Estimates for ideal, clean interfaces

Ca2SnO4 (010) [Pbam] grown on CsCuO (110) [Cmcm] was studied in ML-r²SCAN+rVV10, where its work of separation equals 1.02 J m⁻². Nb2Se3 (10-1) [P21/m] grown on TiGa3 (112) [I4/mmm] was studied in ML-r²SCAN+rVV10, where its work of separation equals 0.9 J m⁻². Within ML-r²SCAN+rVV10, TaC (100) [Fm-3m] grown on NbP (101) [I41md] is found to have a work of separation of 2.18 J m⁻². C2/c SnNb2O6(100) on P-3m1 BaMg2Sb2(0001) was studied in ML-r²SCAN+rVV10, where its work of separation equals 0.54 J m⁻². Within ML-r²SCAN+rVV10, Cu3Sn (100) [Pmmn] grown on TiO2 (110) [P42/mnm] (remark: this method failed a lab check: work of separation) is found to have a work of separation of 0.58 J m⁻². Within ML-r²SCAN+rVV10, Tc (0001) [P63/mmc] grown on TiO2 (101) [P42/mnm] (remark: this method failed a lab check: work of separation) is found to have a work of separation of 2.21 J m⁻². CoAl(110) on Hf-ended SrHfO3(101) (orthorhombic perovskite structure) was studied in ML-r²SCAN+rVV10 (remark: this method failed a lab check: a work of adhesion's change between two substrates), where its work of separation equals 1.72 J m⁻². Pm-3m TaIr3(100) on R-3m NaLuS2(10-14) was studied in ML-r²SCAN+rVV10 (remark: this method failed a lab check: work of separation), where its work of separation equals 2.11 J m⁻². BaZnOS (001) [Cmcm] grown on ZrMo2O8 (20-1) [C2/c] was studied in ML-r²SCAN+rVV10, where its work of separation equals 0.82 J m⁻². NbB2 (10-11) [P6/mmm] grown on CoGe2 (201) [Cmce] was studied in ML-r²SCAN+rVV10, where its work of separation equals 2.69 J m⁻². CaAg (111) [Cmcm] grown on Nb3Ge (110) [Pm-3n] was studied in ML-r²SCAN+rVV10, where its work of separation equals 2.11 J m⁻². Within ML-r²SCAN+rVV10, NbRh3 (100) [Pm-3m] grown on Cs2HgO2 (110) [I4/mmm] (remark: this method failed a lab check: work of separation) is found to have a work of separation of 2.31 J m⁻². Im-3m Na(100) on C2/m TiO(201) was studied in ML-r²SCAN+rVV10, where its work of separation equals 1.03 J m⁻². Within ML-r²SCAN+rVV10, Ge (100) [Fd-3m] grown on Ba2ZrO4 (001) [I4/mmm] is found to have a work of separation of 1.58 J m⁻². Within ML-r²SCAN+rVV10, ZnIn2Se4 (100) [I-4] grown on Sr3Ti2O7 (001) [I4/mmm] is found to have a work of separation of 0.24 J m⁻². LaPd3 (110) [Pm-3m] grown on Nb3Al2C (110) [P4132] was studied in ML-r²SCAN+rVV10, where its work of separation equals 4.3 J m⁻².